1. hexagonal SrRh3Sn2 (No. 191): ML-r²SCAN elastic constant (C44) 63.9 GPa
2. monoclinic boron sulfide (B2S3) (No. 12): ML-r2SCAN+rVV10 elastic constant (C44) 7.5 GPa
3. tetragonal YRh4Sn3 (No. 123): ML-r²SCAN elastic constant (C44) 47.2 GPa
4. tetragonal MgIn2 (No. 140): ML-r²SCAN elastic constant (C44) 11.5 GPa
5. BiTaSe4 (C2/m): ML-r2SCAN+rVV10 elastic constant (C44) 30.0 GPa
6. La2B3O (Pmm2): ML-r²SCAN elastic constant (C44) 87.2 GPa
7. orthorhombic Ni2SnSb (No. 59): ML-r²SCAN elastic constant (C44) 66.9 GPa
8. cubic BrZn13 (No. 226): ML-r²SCAN elastic constant (C44) 43.9 GPa